# A fitted model's guesses for possibly hypothetical materials

In1 O1 Sc3 [P6_3/mmc, #194] | ML-DFT (r2SCAN) | E_f -1.55 eV/atom
Cu2 O4 Zn1 [Cc, #9] | ML-DFT (r2SCAN) | E_f -0.85 eV/atom